Calculated results with some random noise added

| formula | space group | case | theory | position of the 0/-1 level above the VBM [eV] |
|---|---|---|---|---|
| α-Al2O3 | R-3c | one H atom in an interstitial position adjacent to the Si-on-Al substitution | approximate HSE06 | 6.78 |